Surrogate-model predictions

Calculations on Cu(001) on Mo-ended Mo3Si(110) (A15 structure) with surrogate r2SCAN+rVV10 (remark: this method has passed no lab check, and failed one on pairs that react) yield a work of interfacial separation per unit area of 3.9 J m⁻².
Calculations on rock-salt LaBi (100)/zinc-blende ZnTe (110) with surrogate r2SCAN+rVV10 (remark: this method failed a lab check: work of separation) yield an interface separation energy of 0.5 J m⁻².
Calculations on Im-3m Cs(111) on P-6m2 WN(0001) with surrogate r2SCAN+rVV10 yield an interface separation energy of 1.9 J m⁻².
Calculations on fluorite-type NiSi₂ (110)/cubic InAs (110) with surrogate r2SCAN+rVV10 (remark: this method failed a lab check: work of separation) yield an interface separation energy of 0.9 J m⁻².
With surrogate r2SCAN+rVV10, we obtain for orthorhombic Zn₂SnO₄ (001) [spinel (100)]/rock-salt LiF (100) an interface separation energy of 0.7 J m⁻².
Calculations on hexagonal V₂AlC (0001)/rhombohedral Ba₃As₂O₈ (0001) with surrogate r2SCAN+rVV10 (remark: this method failed a lab check: work of separation) yield an interface separation energy of 1.3 J m⁻².
Calculations on Fm-3m Co2MnSn(111) on P42/mnm CrO2(100) with surrogate r2SCAN+rVV10 yield an interface separation energy of 2.8 J m⁻².
Calculations on a Sc (0001) coating on δ-MoN-type MoN (10−10) with surrogate r2SCAN+rVV10 (remark: this method has passed no lab check, and failed one on pairs that react) yield a work of interfacial separation per unit area of 3.8 J m⁻².
Calculations on I4/mmm MoSi2(110) on P-3m1 Hf2N2S(0001) with surrogate r2SCAN+rVV10 (remark: this method failed a lab check: work of separation) yield an interface separation energy of 1.7 J m⁻².
With surrogate r2SCAN+rVV10, we obtain for antiperovskite Ti₃AlN (110)/cubic YIr₂ (100) an interface separation energy of 4.5 J m⁻².
With surrogate r2SCAN+rVV10, we obtain for a Nb (110) coating on SiO₂ (111) (α-cristobalite type) (remark: this method failed a lab check: a work of adhesion's change between two substrates) a work of interfacial separation per unit area of 1.5 J m⁻².
Calculations on tetragonal MnAl (001)/tetragonal Ti₂N (111) with surrogate r2SCAN+rVV10 yield an interface separation energy of 3.9 J m⁻².